Learned estimates of DFT results for possibly hypothetical materials (not calculations):

a-In<sub>2</sub>O<sub>3</sub>–GeO<sub>2</sub>–La<sub>2</sub>O<sub>3</sub> (52.9 mol% In<sub>2</sub>O<sub>3</sub>, 31.9 mol% GeO<sub>2</sub>, 15.1 mol% La<sub>2</sub>O<sub>3</sub>); ML-r2SCAN+rVV10 (remark: a learned potential made the glass); mass density (ρ): 6.32 g/cm^3